Output of a DFT surrogate for materials that may not exist (not first-principles results).

When the (114) surface of Sc5Hf2Ga3V10 (I4/mmm) is calculated with ML-DFT-PBEsol, the surface energy σ is 1.8 J/m².